cobalt vanadium oxide Co3VO8 (C2/m), (0 0 1) surface plane, from the bulk band edges | ML-r²SCAN+U | IP 7.73 eV